Within ML-r²SCAN+U shifted to the HSE06 gap, VMgO4F [P-1] is found to have an estimated absorption onset relative to the band gap of 0.079 eV.
Within ML-r²SCAN+rVV10, lanthanum yttrium oxide (100)/rubidium oxide (111) is found to have a shortest nearest-neighbour distance across the interface of 2.65 Å.
Within ML-r²SCAN+rVV10, Ge3I4Br2 [P-3m1] is found to have an energy spacing of the two uppermost valence bands of 0.211 eV.
Within ML-HSEsol, CaMn2WO6 [C2/m] is found to have a mass density of 5.84 g/cc.
In2GaSe4 [P21] was studied in ML-r²SCAN shifted to the HSE06 gap, where its estimated absorption onset relative to the band gap equals 0.314 eV.
Within ML-r2SCAN meta-GGA, TiRb2F6 [P-3m1] is found to have an elastic constant C11 of 53 GPa.
Sn3Cu3O10 [P2/m] was studied in ML-r2SCAN meta-GGA, where its longitudinal wave speed cL equals 6.10 km s⁻¹.
GaNiHf [P63mc] was studied in ML-r2SCAN meta-GGA, where its minimum Drude plasma frequency over polarization directions equals 2.30 eV.